Machine-learned estimates follow: all values approximate what the named method would give, and none is a calculation or measurement. Some random noise has been added.

What does ML-estimated r2SCAN give for the interfacial segregation energy of the Sb_Ge substitutional defect at the LaGe/Ge(110) interface (remark: an idealized interface)? about -1.1 eV.
The ML-estimated HSE06 prediction for the complex binding energy (sum of the two neutral formation energies minus that of the neutral pair) of interstitial B and substitutional P on the O site side by side in orthorhombic Si2N2O is 4.7 eV.
When the Bi-on-O substitution adjacent to a single Pd interstitial in anatase TiO2 is treated with ML-estimated HSE06, the pair binding energy (neutral charge states, negative if unbound) is 3.1 eV.
The ML-estimated HSE06 prediction for the neutral-state binding energy of Al2O3 (R-3c) containing a single vanadium interstitial and Sn on the Al sublattice as nearest neighbours is 0.44 eV.
